Estimates, from a fitted model

# ML-estimated E_g [eV]; ML-estimated Debye temperature [kelvins]; ML-estimated maximum zone-centre phonon frequency [cm⁻¹]
Bi1 Ni1 O1 Se1 (P4/nmm) = 0.46 209 441
DyO3As (Pnma) = 3.87 357 744
Sc<sub>0.52</sub>Au<sub>0.48</sub>Br<sub>3</sub> = 1.74 122 292
Gd1 O8 P2 Sm1 = 7.45 474 1081
LaZn<sub>0.4</sub>Cu<sub>0.6</sub>B<sub>5</sub>O<sub>10</sub> = 3.47 541 1538
O8 Ti1 W2 = 3.44 336 1040
Ga<sub>0.9</sub>Si<sub>0.0003</sub>In<sub>2.1</sub>N<sub>3</sub> = 1.40 443 660
Zn4GeSe6 = 2.14 253 271